1. C16H13BrAs2S (P3m1): ML-r2SCAN+rVV10 shifted to the HSE06 gap absorption coefficient at 589 nm from direct transitions 0.0 per μm